| Compound | Functional | Remark | Estimated gap without tail states [eV] |
|---|---|---|---|
| non-crystalline GaGeAsS (atomic ratio Ga:Ge:As:S = 15:39:9:37) | ML-HSE06 | a learned potential made the glass | 1.9 |